Machine-learning estimates, not calculations

According to estimated HSE06 hybrid DFT, F on O's site next to Nb on Hf's site in monoclinic HfO2 (space group P21/c) has a binding energy (positive if they attract) (Fermi level at the conduction band's bottom) of 0.27 eV.
At the estimated HSE06 hybrid DFT level, the vacancy-beryllium pair (V_O–Beᵢ) in alpha-quartz SiO₂ (space group P3₂21) shows a binding energy (positive if they attract) (between neutral defects) of 0.42 eV.
At the ML-estimated HSE06 hybrid DFT level, the lithium-yttrium pair (Li_Zr–Y_Zr) in baddeleyite (ZrO₂) shows a binding energy (positive if they attract) (Li_Zr(+1) + Y_Zr(-1) → Li_Zr–Y_Zr(0)) of 0.97 eV.
According to estimated HSE06 hybrid DFT, Te on O's site next to interstitial F in rutile GeO2 (space group P42/mnm) has a binding energy (positive if they attract) (Te_O(+2) + F_i(-1) → Te_O–F_i(+1)) of 1.91 eV.
According to surrogate HSE06 hybrid DFT, the boron-iron pair (B_Al–Feᵢ) in sapphire (Al₂O₃) has a binding energy (positive if they attract) (between neutral defects) of 1.17 eV.
At the ML-estimated HSE06 hybrid DFT level, the lanthanum-tin pair (La_B–Sn_B) in BN (space group F4̄3m) shows a binding energy (positive if they attract) (La_B(0) + Sn_B(-1) → La_B–Sn_B(-1)) of 0.68 eV.
According to estimated HSE06 hybrid DFT, the selenium-sodium pair (Se_As–Naᵢ) in GaAs has a binding energy (positive if they attract) (between neutral defects) of -0.06 eV.
At the surrogate HSE06 hybrid DFT level, the vacancy-chromium pair (V_Si–Crᵢ) in 4H-SiC (space group P6₃mc) shows a binding energy (positive if they attract) (v_Si(-2) + Cr_i(0) → v_Si–Cr_i(-2)) of 4.86 eV.
At the surrogate HSE06 hybrid DFT level, the iron-chlorine pair (Fe_Al–Clᵢ) in AlN shows a binding energy (positive if they attract) (Fermi level at the valence band's top) of 0.06 eV.
At the ML-predicted HSE06 hybrid DFT level, the sodium-oxygen pair (Naᵢ–Oᵢ) in β-Ga₂O₃ shows a binding energy (positive if they attract) (between neutral defects) of 1.51 eV.
At the estimated HSE06 hybrid DFT level, the boron-zirconium pair (B_Si–Zr_Si) in beta-Si₃N₄ (space group P6₃/m) shows a binding energy (positive if they attract) (Fermi level at mid-gap) of 0.35 eV.
According to ML-estimated HSE06 hybrid DFT, the titanium-fluorine pair (Ti_Mo–Fᵢ) in 2H-MoS₂ (space group P6₃/mmc) has a binding energy (positive if they attract) (Ti_Mo(0) + F_i(-1) → Ti_Mo–F_i(-1)) of 0.4 eV.
At the estimated HSE06 hybrid DFT level, the boron-sodium pair (B_Ti–Naᵢ) in anatase TiO₂ (space group I4₁/amd) shows a binding energy (positive if they attract) (B_Ti(-1) + Na_i(+1) → B_Ti–Na_i(0)) of 0.68 eV.
At the estimated HSE06 hybrid DFT level, Te on Si's site next to interstitial Mn in diamond cubic Si (space group Fd-3m) shows a binding energy (positive if they attract) (between neutral defects) of 0.8 eV.
At the ML-predicted HSE06 hybrid DFT level, Li on Mg's site next to Re on Mg's site in MgO (space group Fm-3m) shows a binding energy (positive if they attract) (Li_Mg(-1) + Re_Mg(0) → Li_Mg–Re_Mg(-1)) of 0.15 eV.
According to ML-predicted HSE06 hybrid DFT, the oxygen-strontium pair (O_N–Sr_Ga) in GaN has a binding energy (positive if they attract) (between neutral defects) of 3.82 eV.
At the ML-predicted HSE06 hybrid DFT level, the lithium-silicon pair (Li_Sn–Si_Sn) in rutile SnO₂ shows a binding energy (positive if they attract) (Li_Sn(+1) + Si_Sn(+1) → Li_Sn–Si_Sn(+2)) of 1.03 eV.
At the estimated HSE06 hybrid DFT level, the gallium-chlorine pair (Ga_Sn–Clᵢ) in romarchite (SnO) shows a binding energy (positive if they attract) (Fermi level at the valence band's top) of 0.38 eV.
At the surrogate HSE06 hybrid DFT level, the magnesium-tin pair (Mg_Si–Sn_Si) in sinoite (Si₂N₂O) shows a binding energy (positive if they attract) (Mg_Si(-2) + Sn_Si(-2) → Mg_Si–Sn_Si(-4)) of -1.62 eV.
At the ML-estimated HSE06 hybrid DFT level, the copper-fluorine pair (Cu_Hf–F_O) in zircon-type HfSiO₄ shows a binding energy (positive if they attract) (Cu_Hf(-3) + F_O(+1) → Cu_Hf–F_O(-2)) of 1.98 eV.
According to ML-estimated HSE06 hybrid DFT, Ag on Ce's site next to As on Ce's site in ceria (CeO2) has a binding energy (positive if they attract) (Ag_Ce(-2) + As_Ce(+1) → Ag_Ce–As_Ce(-1)) of 0.87 eV.
According to estimated HSE06 hybrid DFT, the nitrogen-lithium pair (N_As–Liᵢ) in CuAu-type In₀.₅Ga₀.₅As (an ordered alloy) has a binding energy (positive if they attract) (Fermi level at the valence band's top) of -0.07 eV.
At the estimated HSE06 hybrid DFT level, the cadmium-manganese pair (Cd_In–Mn_In) in InP shows a binding energy (positive if they attract) (Cd_In(-1) + Mn_In(0) → Cd_In–Mn_In(-1)) of 0.08 eV.
At the ML-predicted HSE06 hybrid DFT level, the barium-nickel pair (Ba_Zn–Ni_Zn) in ZnO shows a binding energy (positive if they attract) (between neutral defects) of 0.11 eV.